Estimated by a model fitted to DFT

{"formula": "V2AlC(0001) with a ScSb(100) overlayer", "xc": "surrogate r²SCAN+rVV10", "work per unit area to separate the interface into two free surfaces [J/m^2]": 2.97}